Surrogate-model predictions for materials that may not exist

elemental iron (I-43m), single germanium impurity atom / ML-DFT-r2SCAN / E_sol relative to the pure solute element: -0.4 eV
SnTe2Pd2SeO10 (P-1) / ML-r2SCAN+rVV10 / electron effective mass: 1.7 mₑ
Nb2Cu2C (Pm) / ML-DFT-r2SCAN / predicted band-gap energy: 0.0 eV
Pb(111) in contact with In2O3(0001) (corundum structure) / ML-r2SCAN+rVV10 (remark: this method failed a lab check) / work of separation W_sep: 1.0 J m⁻²
SrTl2PdF9 (P2_1/m) / ML-DFT-r2SCAN / predicted band-gap energy: 0.7 eV
β-In0.5Ga1.5O3/β-Al1.25In0.5Ga0.25O3 heterojunction, pseudomorphic on β-Al0.75Ga1.25O3(010) / an ML model of a dielectric-dependent hybrid with spin–orbit coupling (remark: this method failed a lab check) / conduction band offset E_c(β-Al1.25In0.5Ga0.25O3) − E_c(β-In0.5Ga1.5O3): 0.9 eV
orthorhombic BaAg2(011) on top of bcc W(110) / ML-r2SCAN+rVV10 (remark: this method failed a lab check) / work of separation W_sep: 2.1 J m⁻²
cubic LuMg(110) on a trigonal GaPO4(0001) substrate / ML-r2SCAN+rVV10 with HSE06 band edges (remark: this method failed a lab check) / Schottky barrier height for electrons: 1.1 eV
Cs2BaCaHgI8 (P-1) / ML-DFT-r2SCAN / shear modulus G: 4.1 GPa
ZnAl on amorphous ZrO2 / ML-DFT-r2SCAN (remark: a learned potential made the glass; this method failed a lab check) / effective work function of the metal on the dielectric: 3.7 eV
Pb2GeTe3 (P3m1) / ML-r2SCAN+rVV10 / m_h*: 0.24 mₑ
melt-quenched amorphous Bi0.67Pb0.24Zn0.09O1.335 / ML-r2SCAN+rVV10 (remark: a learned potential made the glass) / density ρ: 8.1 g/cm³